These calculated values have been blurred a little, so none is exact

Task: estimate the approximate HSE06 result for the nearest-neighbour configuration of the C monovacancy and a single B atom replacing Si in 4H-SiC (space group P63mc).
Answer: binding energy at E_F = mid-gap 2.55 eV

Task: estimate the approximate HSE06 result for Si substituting for Ge beside P in place of one Ge atom in diamond-cubic Ge (space group Fd-3m).
Answer: reaction energy gain for P_Ge(+1) + Si_Ge(0) → P_Ge–Si_Ge(+1) -0.07 eV

Q: What does approximate HSE06 give for the N_O-Ti_Zr complex in monoclinic ZrO2 (space group P21/c)?
A: The binding energy (positive if they attract) (N_O(+2) + Ti_Zr(0) → N_O–Ti_Zr(+2)) is 0.19 eV.

Q: What does approximate HSE06 give for Nb on Mo's site next to a vacancy of Mo in bulk 2H-MoS2?
A: The binding energy (positive if they attract) (Nb_Mo(-1) + v_Mo(0) + h⁺ → Nb_Mo–v_Mo(0)) is 0.48 eV.